# Values estimated by a neural network for real and hypothetical materials (not calculations)

lanthanum tantalum oxynitride (LaTaON2) in P21/c | ML-r2SCAN and r2SCAN+rVV10 | static dielectric constant: 84
Mo2AgRh6 in C2/m | ML-r2SCAN | estimated band gap: 0.00 eV
ordered Mg0.75Zn0.25S in P-43m, (100) facet, from the bulk band edges | ML-r2SCAN+rVV10 | ionization energy: 6.37 eV
selenium (Se) in P3121, Sb_Se center | ML-HSE06 (remark: further charges may be stable) | transition level above valence band (0/-1): 0.56 eV
SrHCl(001) on a CaIr2P2(0001) substrate | ML-r2SCAN+rVV10 (remark: this method failed a lab check) | work of separation: 0.54 J/m²
C14H12InN5O8 in Aea2, In_i center | ML-r2SCAN with HSE06 band edges (remark: further charges may be stable) | transition level above valence band (+1/0): 3.14 eV
Y3GeS6 in Cmc21, (110) facet | ML-r2SCAN | adsorption energy of OH by r2SCAN: -1.08 eV
MgRh6Ga5 in Cmmm, Ga–Mg exchange defect, charge: 0 | ML-r2SCAN | energy to exchange two nearby atoms: 0.27 eV
FeRu3Si4 in R-3m | ML-r2SCAN | formation energy: -0.52 eV per atom
Ta24VW7 in Fmmm, (001) facet | ML-r2SCAN | work function: 4.79 eV
Fe impurity in Ag at T = 750 K | ML-r2SCAN | free energy of segregation to grain boundaries: -0.10 eV
SrPdPb2 in Cmcm, (061) facet | ML-r2SCAN | work function: 3.48 eV
RhAlSn in I4/mmm | ML-r2SCAN | shear modulus: 48.4 GPa
ScV2GeAsO11 in P2/c | ML-r2SCAN | bulk modulus: 171 GPa
K3Ca2PaO6 in C2/m | ML-r2SCAN | electron effective mass: 21.3 electron masses
LaPuN2I in P21/m | ML-r2SCAN (remark: without LO-TO splitting) | highest zone-center phonon: 601 cm⁻¹
Ta2P4O9F9 in Fm-3m | ML-r2SCAN (remark: without LO-TO splitting) | highest zone-center phonon: 1217 cm⁻¹
DyCd8 in I4/mmm | ML-r2SCAN | bulk modulus: 59 GPa
CePtSi in Pmmn, neutral V_Ce center, Ce-rich growth conditions | ML-r2SCAN | formation energy: 3.84 eV
LaYO3(100)/BaHCl(001) heterostructure | ML-r2SCAN+rVV10 with HSE06 band edges | valence offset (film less substrate): -0.59 eV
Y0.6In0.4O1.5/MoSe2 monolayer interface | ML-r2SCAN with hybrid band edges (remark: a learned potential made the glass; this method failed a lab check) | electron barrier: 1.25 eV
amorphous As26Si14S42Se18 | ML-HSE06 (remark: a learned potential made the glass) | estimated gap without tail states: 2.80 eV
GaAs/In0.1875Al0.375Ga0.4375As0.75Sb0.25 interface on GaP(001) | ML-HSE06 + spin-orbit coupling (remark: this method failed a lab check) | electron barrier from the first layer into the second: -0.23 eV
HeGe2O3 in R-3c | ML-r2SCAN+rVV10 | electron effective mass: 0.77 electron masses
Sb2TeS2 in P21/c, Ge on Sb's site | ML-HSE06 (remark: further charges may be stable) | transition level above valence band (+1/0): 0.38 eV
amorphous La19.4Hf18.6Al1.6O44.1N16.3 | ML-r2SCAN with HSE06's shift (remark: a learned potential made the glass; this method failed a lab check) | estimated Tauc gap: 3.59 eV
Ba5Nb4O15(0001) on a Mg2SiO4(100) substrate | ML-r2SCAN+rVV10 (remark: this method failed a lab check) | work of separation: 1.44 J/m²
InGaN (In content 12.5%)/ZnO interface on In0.0625Al0.9375N(0001) | ML-HSE06 + spin-orbit coupling (remark: this method failed a lab check) | electron barrier from the first layer into the second: -0.02 eV
SrCaAgF7 in P-1 | ML-r2SCAN (remark: without LO-TO splitting) | highest zone-center phonon: 518 cm⁻¹
Rb3GdNb2O8 in P-3m1 | ML-r2SCAN | hole mass: 6.1 m_e
AgSb4F13 in I-4 | ML-r2SCAN | electron effective mass: 1.95 electron masses
AlGeS3 in R-3, S_Al center | ML-DD-RSH-CAM (remark: further charges may be stable) | transition level above valence band (0/-1): 1.57 eV